Output of a DFT surrogate for known or invented materials (not simulated directly)

Ba2Ca3La3O12Sr (Cmcm, #63) | ML-r2SCAN+U | vibrational contribution to the free energy at 200 K 25.0 meV/atom
Bi8O7Ru8SSm8 (P3m1, #156) | ML-r²SCAN | vibrational contribution to the free energy at 200 K 8.1 meV/atom